Estimates for ideal, clean interfaces

* SrSn(111) grown on Ca4As2O(001): estimated r²SCAN+rVV10 (remark: this method failed a lab check: work of separation) work per unit area to separate the interface into two free surfaces 0.63 J m-2
* interface between Zr(0001) and LaScO3(100) (orthorhombic perovskite structure): estimated r²SCAN+rVV10 (remark: this method failed a lab check: a work of adhesion's change between two substrates) reversible work per unit area to separate the interface into two free surfaces 2.16 J m-2
* ErMg(110) grown on NaCl(100): estimated r²SCAN+rVV10 (remark: this method failed a lab check: work of separation) work per unit area to separate the interface into two free surfaces 0.36 J m-2
* I4/mmm WSi2(101) on I4/mmm In(001): estimated r²SCAN+rVV10 work per unit area to separate the interface into two free surfaces 1.73 J m-2